Predictions of a model fitted to DFT for real and hypothetical materials (not first-principles results):

perovskite SrCeO3 / ML-r²SCAN, quasi-harmonic to first order / mean linear thermal expansion at 300 K by r2SCAN: 9.1 10⁻⁶/K
LaSbO4 in C2/c, monoclinic / ML-r2SCAN meta-GGA / mean linear thermal expansion at 300 K: 8.1 ppm/K
Zr4Ge3Si in P2_1/m, monoclinic / ML-r2SCAN meta-GGA / mean linear thermal expansion at 300 K: 8.6 ppm/K
BaGd2O4 in P4_2/nmc, tetragonal / ML-r²SCAN, quasi-harmonic to first order / mean linear thermal expansion at 300 K by r2SCAN: 9.5 10⁻⁶/K